Learned estimates of DFT results:

## KY₂La₆Al₁₄S₂ in P6̄m2, No. 187
ML-r²SCAN results
formation energy per atom: -0.78 eV/atom

## Ba7Ti6Ir2VO24 in P1
ML-HSE results
formation energy per atom: -2.87 eV/atom

## Y₄GaPS₂ in P2/m, No. 10
ML-r²SCAN results
formation energy per atom: -1.79 eV/atom

## La₃Y₂₁Sb₃₂ in P6₃mc, No. 186
ML-r²SCAN results
formation energy per atom: -1.16 eV/atom

## Sr₂GaMo₂O₉ in P2, No. 3
ML-r2SCAN+U results
formation energy per atom: -2.50 eV/atom

## PuFeSi2 in Cmcm
ML-r²SCAN results
formation energy per atom: -0.51 eV/atom

## BiInTa₂O₈ in P1̄, No. 2
ML-r2SCAN+rVV10 results
formation energy per atom: -2.56 eV/atom

## TiNbO₃N in P2₁, No. 4
ML-r²SCAN results
formation energy per atom: -2.65 eV/atom

## Ce6AmO12 in P3m1
ML-r2SCAN+U results
formation energy per atom: -3.74 eV/atom

## Na₂CeMnSe₄ in P2/m, No. 10
ML-r²SCAN results
formation energy per atom: -1.49 eV/atom

## MoPt15Al4 in P4/mmm
ML-r²SCAN results
formation energy per atom: -0.64 eV/atom

## CaAgBi₂ in P4/nmm, No. 129
ML-r2SCAN+rVV10 results
formation energy per atom: -0.44 eV/atom